Estimates, from a fitted model

Columns: ML-estimated C44 [GPa]; ML-estimated elastic modulus E [GPa]
Cu0.98Ir0.02: 76 133
N0.2Ti0.8B1.97: 215 521
TbY2Ni2B10C: 124 316
AlMoW: 129 325
FeCo2S4: 55 127
HgAu2: 25.3 56
Cs2RbSbCl6: 5.6 17.6
La0.9Yb0.1: 18.7 36.3